Estimates from a network trained on simulations for possibly hypothetical materials:

compound	space group	functional	remark	result
WRh3 deposited on AlGaN2 (0001)	-	ML-DFT-r2SCAN	-	specific interfacial energy 1.6 J/m^2
CaMgTi2O6	C2/c, monoclinic	ML-DFT-r2SCAN	without LO-TO splitting	highest Γ-point phonon frequency 826 cm⁻¹